compound, symmetry, case, theory, energy cost of swapping two nearby atoms [eV]
Ba2AuO3, C2/m, "Ba–Au exchange defect, charge: 0", ML-r²SCAN, 3.25
CoTi2O4, C2/m, "Co–Ti exchange defect, charge: 0", ML-r²SCAN, 1.08